PtBi (No. 194), (0001) surface
functional: ML-r²SCAN
work function: 4.3 eV